Estimates, from a fitted model

Each compound, then its ML-estimated Debye temperature [kelvins]
AsHf6Sn4 | 262
Ba₀.₁₆Sr₀.₈₄Pb₃ | 134
As2 Co1 Eu2 O9 | 360
Ag1 Ca1 N2 O9 V1 | 313
tetragonal Y₀.₀₅La₀.₉₅BiS₂O (#129) | 224
Pr₂Rh₀.₁Ir₁.₉O₇ | 405
Au2 Co2 K1 | 183
Ni6V6C | 482